CuGa (space group P6/mmm)
functional: ML-r2SCAN
formation energy: -0.07 eV/atom

P63/mmc Ti2AlN(0001) on P63mc GaN(11-20)
functional: ML-r²SCAN+rVV10 with HSE06 band edges
remark: this method failed a lab check
electron barrier: 0.61 eV

I4mm Pb2ZrTiO6(110) [perovskite (100)] on I-4 Cu2ZnSnS4(001), fit 2
functional: ML-r²SCAN+rVV10 with HSE06 band edges
valence offset (film less substrate): -0.92 eV

AsHKNO2 (space group R-3)
functional: ML-r2SCAN
estimated band gap: 4.48 eV

Hf(0001) on Sr-ended SrZrO3(010) (orthorhombic perovskite structure)
functional: ML-r²SCAN+rVV10
remark: this method failed a lab check
work of separation: 1.49 J/m²

(131) CoPdTe4 surface (space group P2/m)
functional: an ML model of the study of adsorption in HSE06+D4 (starting from r²SCAN's structures)
adsorption energy of O by HSE06+D4: 1.66 eV

(110) B4NdV surface (space group P4/nmm)
functional: ML-r2SCAN
surface energy: 2.26 J/m2

(001) Dy2Se3 surface (space group P-4m2)
functional: ML-RPBE
adsorption energy of H by RPBE: 1.10 eV

Im-3m Mo(110) on P63/mmc LaSeF(10-12), fit 2
functional: ML-r²SCAN+rVV10 with HSE06 band edges
remark: this method failed a lab check
electron barrier: 0.15 eV

WC(10-10) contact to YScO3(100)
functional: ML-r²SCAN+rVV10 with HSE06 band edges
remark: this method failed a lab check
electron barrier: 2.86 eV

Pd(100) grown on Ag2GeO3(001)
functional: ML-r²SCAN+rVV10
remark: this method failed a lab check
work of separation: 2.11 J/m²

AgKLiS4Sb (space group P-421m)
functional: ML-HSE06
estimated band gap: 2.30 eV

amorphous (SiO2)0.477(CaO)0.36(Al2O3)0.163
functional: ML-r²SCAN+rVV10
remark: a learned potential made the glass
Young's modulus: 79 GPa

IO7VZn2 (space group Pc)
functional: ML-r2SCAN
mean lattice thermal conductivity with one isotope of each element at 300 K by the Boltzmann equation in r2SCAN: 1.60 W/(m K)

Al5Be11Co10 (space group Cm)
functional: ML-r2SCAN
formation energy: -0.28 eV/atom

Ti7CrN8 (space group Fm-3m), N migration by the vacancy mechanism, path: the easiest
functional: ML-r²SCAN on a learned potential's paths
migration barrier: 3.63 eV

Ba0.5Sr0.5Hf0.5Ti0.5O3–NaTa0.5Sb0.5O3 heterointerface grown on SrTiO3(001)
functional: an ML model of a dielectric-dependent hybrid with spin–orbit coupling
remark: this method failed a lab check
hole barrier from the first layer into the second: 0.56 eV

Zn4TeS3 (space group I-42m), (111) surface, from the bulk band edges
functional: ML-r2SCAN
ionization energy: 5.99 eV

F2Na4O (space group P-1)
functional: ML-r2SCAN
formation energy: -2.23 eV/atom

BiCa2O6V (space group Pnma)
functional: ML-r2SCAN
electronic permittivity by r2SCAN: 3.71

AgBaBiTe3 (space group P21/m)
functional: ML-r²SCAN+rVV10
formation energy: -0.85 eV/atom

CuThS (space group P4/nmm), (001) surface
functional: ML-r2SCAN
adsorption energy of F by r2SCAN: -2.31 eV

Ni5InAs (space group P4/mmm)
functional: ML-r2SCAN
plasma frequency: 2.86 eV

largely disordered Mo3Mg/a-ZrO2
functional: ML-r2SCAN
remark: a learned potential made the glass; this method failed a lab check
effective work function: 3.73 eV

C11H15Cl6FO3 (space group P21)
functional: ML-HSE06
estimated band gap: 5.79 eV

As2Mn4Sb5Te2 (space group R3m)
functional: ML-r2SCAN
plasma frequency: 2.41 eV

ScZn (space group P4/mmm), neutral Zn vacancy, zinc chemical potential at its upper limit
functional: ML-r2SCAN
formation energy: 1.82 eV

CILa (space group P42/mmc)
functional: ML-r2SCAN
estimated band gap: 0.00 eV

PbS4Sn (space group P2/m)
functional: ML-r²SCAN+rVV10
mean electron effective mass: 0.39 m_e

O2Si (space group P3221), substitutional As impurity at the Si site
functional: ML-r²SCAN with HSE06 band edges
remark: further charges may be stable
transition level above valence band (+1/0): 4.30 eV

ErN2Rb3S6 (space group C2/m)
functional: ML-HSE06
remark: 4f levels left out
estimated band gap: 2.49 eV

Ba2BiO6Y (space group P21)
functional: ML-r2SCAN
electronic permittivity by r2SCAN: 4.35